Surrogate-model predictions

crystal, space group, case, functional, remark, result
β-gallium oxide, C2/m, Al-Ta pair (Al_Ga–Ta_Ga), ML-predicted DFT-HSE06, shallow levels aren't counted, transition level ε(+2/+1) measured from the VBM 3.33 eV
cassiterite (tin dioxide), -, Sr-Sr pair (Sr_Sn–Sr_Sn), surrogate DFT-HSE06, shallow levels aren't counted, transition level ε(-2/-3) measured from the VBM 2.04 eV
zinc-blende GaAs, F-43m, Sr on Ga's site next to interstitial Ni, ML-estimated DFT-HSE06, shallow levels aren't counted, acceptor ionization energy (0/-1) 0.55 eV
2H-aluminum nitride, -, Cd-N pair (Cd_Al–N_i), estimated DFT-HSE06, shallow levels aren't counted, transition level ε(-1/-2) measured from the VBM 3.47 eV
rock-salt magnesium oxide, -, Ga-Ni pair (Ga_Mg–Ni_i), ML-DFT-HSE06, shallow levels aren't counted, transition level ε(+1/-1) measured from the VBM 5.5 eV
zinc-blende aluminum arsenide, -, Cl-W pair (Cl_As–W_Al), ML-predicted DFT-HSE06, shallow levels aren't counted, transition level ε(+1/0) measured from the VBM 1.63 eV
Si2N2O (disilicon dinitride oxide), Cmc2_1, vacancy-K pair (V_N–K_i), ML-DFT-HSE06, shallow levels aren't counted, acceptor ionization energy (0/-1) 5.2 eV
BN (boron nitride), F-43m, Mg-Na pair (Mg_B–Na_B), ML-predicted DFT-HSE06, shallow levels aren't counted, transition level ε(+1/0) measured from the VBM 0.4 eV
ceria (CeO2), -, Cl-N pair (Cl_O–N_O), ML-DFT-HSE06, shallow levels aren't counted, transition level ε(+5/+4) measured from the VBM 1.37 eV
wurtzite BeO, P63mc, Hf on Be's site next to Hf on Be's site, ML-estimated DFT-HSE06, shallow levels aren't counted, transition level ε(-3/-4) measured from the VBM 9.55 eV
wurtzite ZnO, P63mc, Cu on Zn's site next to Sb on Zn's site, ML-DFT-HSE06, shallow levels aren't counted, transition level ε(+1/0) measured from the VBM 2.29 eV
3C-silicon carbide, F-43m, As-Cl pair (As_C–Cl_C), estimated DFT-HSE06, shallow levels aren't counted, transition level ε(+2/+1) measured from the VBM 2.06 eV